All results below come from a machine-learned surrogate that estimates what the named method would give; none is a calculation or measurement. Some random noise has been added.

Using ML-estimated r2SCAN, we find that the interface segregation energy for one Au atom in an interstitial position placed at the Nb3Ge-on-Si(001) interface (remark: an idealized interface) is about -3.5 eV.
ML-estimated r2SCAN puts the segregation energy per dopant atom for an interface between WGe2 and Si(110) containing Zn at an interstitial site (remark: an idealized interface) at -2.05 eV.
For a system consisting of Ru(0001) on Sr-ended orthorhombic perovskite-type SrSnO3(010) with H impurities at 1.3e15 cm⁻² where the two meet (remark: this method failed a lab check: a work of adhesion's change between two substrates), the ML-estimated r2SCAN+rVV10 relaxed work of adhesion is about 0.9 J/m2.
The short answer is that the ML-estimated HSE06 association energy (energy released on pairing, with all species neutral) for one F atom in place of a host Ge atom directly beside a single Cd atom replacing Si in SiGe, ordered as zinc blende (the real alloy is random) is 2.3 eV.
The ML-estimated HSE06 functional places the neutral binding energy (referenced to the two isolated neutral defects, positive if pairing is favoured) for interstitial Ta in the first coordination shell of the N interstitial in zinc-blende GaP at 3.16 eV.
If you need the trap binding energy (last interstitial only, all species neutral, positive if trapped) for a monovacancy with three Zn substituted in its first shell in Si with interstitial Co attached, ML-estimated HSE06 gives 2.8 eV.
When a complex of a single In vacancy and the Bi_In substitutional defect at nearest-neighbour separation in In0.5Ga0.5As, with In and Ga in alternate (001) planes (the real alloy is mostly random) is treated with ML-estimated HSE06, the pair dissociation energy (energy needed to split the neutral pair into isolated neutral defects) is 1.6 eV.
Estimated relaxed separation energy per unit area for the Ga(010)/polar orthorhombic hafnia-type ZrO2(110) boundary decorated with 0.17 ML of N (remark: this method failed a lab check: a work of adhesion's change between two substrates) (ML-estimated r2SCAN+rVV10): about 1.3 J/m².
The ML-estimated r2SCAN result for the relaxed separation energy per unit area of Ta2C(01-12) (anti-CdI2 structure) coated with TiN(001), with Cl impurities at 4.4e14 cm⁻² at the boundary (remark: not checked against measurements) is 0.2 J/m2.
Applied to an overlayer of Pb(001) on Sn-ended 211 MAX-type Zr2SnC(0001) with H at 8.7 atoms per nm² at the buried interface (remark: this method has passed no lab check, and failed one on pairs that react), ML-estimated r2SCAN+rVV10 gives the relaxed work of separation (cost per unit area of detaching the film, with the impurity on the more favourable face) as about 0.47 J/m².
The ML-estimated HSE06 defect-pair binding energy (all species neutral, positive for attraction) for SiGe, ordered as zinc blende (the real alloy is random) with Ta at a site normally held by Ge sitting right next to an interstitial Mn atom is 1.1 eV.
